Calculated results with some random noise added

{"formula": "4H-SiC", "case": "Mg_Si-V_Si pair", "xc": "approximate HSE06", "remark": "Mg_Si–v_Si(-3) can rearrange into a lower defect; Mg_Si–v_Si can rearrange into a lower defect; v_Si can rearrange into a lower defect", "binding energy of the -3 complex [eV]": -1.27}
{"formula": "monoclinic HfO2", "case": "Ta_Hf substitution beside Si at a Hf site", "xc": "approximate HSE06", "binding energy (positive if they attract) (Si_Hf(0) + Ta_Hf(+1) → Si_Hf–Ta_Hf(+1)) [eV]": 0.17}